Surrogate-model predictions

- 4H-silicon carbide, complex formed by the Fe interstitial and Mg replacing Si: surrogate HSE06 binding energy (positive if they attract) (Mg_Si(-2) + Fe_i(+1) → Mg_Si–Fe_i(-1)) 1.67 eV